Within ML-r²SCAN, Li4Tb4SeS7O32 [P-1] is found to have a bulk over shear modulus of 1.86.
GaY2I9 [P-3m1, #164] was studied in ML-r²SCAN, where its bulk over shear modulus equals 1.79.
Within ML-r²SCAN, Pd4MgSc5 [P4/mmm, #123] is found to have a bulk over shear modulus of 2.61.
Within ML-r²SCAN, PtRuNiNb [Pmmm, #47] is found to have a bulk over shear modulus of 1.95.
LuNi4Ge [F-43m] was studied in ML-r²SCAN, where its bulk over shear modulus equals 3.15.
Pd4Ga3Ge [R3] was studied in ML-r²SCAN, where its bulk over shear modulus equals 2.60.
TeTa4O12 [P1, #1] was studied in ML-r²SCAN+U, where its bulk over shear modulus equals 1.33.
Cd3ScZr2Sm6 [R3m, #160] was studied in ML-r²SCAN, where its bulk over shear modulus equals 2.09.
Y6PtAl5 [C2/m] was studied in ML-r²SCAN+rVV10, where its bulk over shear modulus equals 2.10.
Within ML-r²SCAN, Al2Er2Sr [P4/mbm, #127] is found to have a bulk over shear modulus of 1.67.
Within ML-r²SCAN, Be4Cs6SiO9 [R3, #146] is found to have a bulk over shear modulus of 2.58.
Within ML-r²SCAN, Mn3VCrNi2Ge3 [P-4m2] is found to have a bulk over shear modulus of 1.86.
Within ML-r²SCAN, GeTe7Se8O32 [P1] is found to have a bulk over shear modulus of 1.51.
Within ML-r²SCAN, Zn2Ag2MgCa [P-3m1, #164] is found to have a bulk over shear modulus of 2.25.
Within ML-r²SCAN, GaZr3N [Pm-3m, #221] is found to have a bulk over shear modulus of 4.35.
BeCa3O4 [Pmn21, #31] was studied in ML-r²SCAN, where its bulk over shear modulus equals 2.73.
GaRu2LaAs [P4/nmm, #129] was studied in ML-r²SCAN, where its bulk over shear modulus equals 2.93.
HfZnCa2S5 [Cmc21, #36] was studied in ML-r²SCAN, where its bulk over shear modulus equals 1.67.
Mg3FeGe2Au6 [C2/m, #12] was studied in ML-r²SCAN, where its bulk over shear modulus equals 4.35.
Within ML-r²SCAN, W3V [Cmcm] is found to have a bulk over shear modulus of 2.29.
Ce3Mg4 [I4/mmm] was studied in ML-r²SCAN, where its bulk over shear modulus equals 1.58.
Within ML-r²SCAN, In2PdLa6 [P-62m, #189] is found to have a bulk over shear modulus of 2.30.
TaPd4Pt4 [I4/mmm] was studied in ML-r²SCAN, where its bulk over shear modulus equals 3.01.
Within ML-r²SCAN, AlCo8Zr3 [P21/m, #11] is found to have a bulk over shear modulus of 3.07.
Within ML-r²SCAN, Cr9Tm7O24 [Cm, #8] is found to have a bulk over shear modulus of 1.95.
CrPtZnO3 [Cm, #8] was studied in ML-r²SCAN+U, where its bulk over shear modulus equals 2.91.
Within ML-r²SCAN, BiPt3Pd4 [C2/m, #12] is found to have a bulk over shear modulus of 4.90.
Within ML-r²SCAN, Sr4Nb2O9 [P63/m] is found to have a bulk over shear modulus of 2.16.
Within ML-r²SCAN, Y2Hf4Si12Ni15 [C2] is found to have a bulk over shear modulus of 1.91.
Rh9Ru2Sn13Sc4C [P-4, #81] was studied in ML-r²SCAN, where its bulk over shear modulus equals 2.74.
Within ML-r²SCAN, LaYInSn [Amm2] is found to have a bulk over shear modulus of 1.68.
Ga6Y5Ba [Immm, #71] was studied in ML-r²SCAN, where its bulk over shear modulus equals 2.02.